# Predictions of a model fitted to DFT for known or invented materials

According to ML-DFT (r2SCAN), Ca₃In₂Fe₄Si₆ (space group Im3̄) has a transverse sound speed of 3.40 km/s.
At the ML-DFT (r2SCAN) level, Cu10Sn6PdRh2 (space group R-3m) shows a lowest plasmon of 14.4 eV.
At the ML-DFT (r2SCAN) level, BaSr3La4Ag4S12 (space group Pnma) (at 300 K) shows a heat capacity weighted anharmonic linewidth percent of frequency of 4.24.
According to ML-r2SCAN and HSE06, Cd₃F₈ (space group P2₁/c) has an electronic polarisability of 13.4 Å³ per formula unit.
According to ML-r2SCAN shifted to the HSE06 gap, In₂WN₄ (space group Imma) has an onset of direct absorption at 1 per μm of 2.35 eV.
According to ML-DFT (r2SCAN), Ag₈Ga₂P (space group C2/m) has a states at the Fermi level of 0.264 per eV per atom.
According to ML-r2SCAN+rVV10, Nb2RhS6 (space group C2/m) has a lowest plasmon of 21.3 eV.
At the ML-r2SCAN+rVV10 level, H₃₁C₂₁ (space group P1) shows a Young's modulus of 13.7 GPa.
At the ML-DFT (r2SCAN) level, Au₂GeO₃F₂ (space group Pnma) shows a minimum lattice thermal conductivity of 0.589 W/(m K).
According to ML-DFT (r2SCAN), Sr3Si5 (space group P-62m) has a reflectance (550 nm) of 40.1 %.
At the ML-r2SCAN+rVV10 and r2SCAN level, Ga2UBr8 (space group C2/m) shows a hole polaron mass of 5.9 m_e.
According to ML-DFT (r2SCAN), the neutral C vacancy in Nb₃Ga₂C (space group P4₁32) (carbon-rich environment) has a unrelaxed formation energy of 1.82 eV.